compound & space group & functional & remark & result \\
\hline
HgSiSbP & No. 24 & ML-DD-RSH-CAM with spin-orbit coupling & - & predicted band gap 0.4 eV \\
NiSi$_{2}$(111)–ML TiS$_{3}$ interface & - & ML-r²SCAN+rVV10 with HSE06 band edges & this method failed a lab check & electron barrier 0.2 eV \\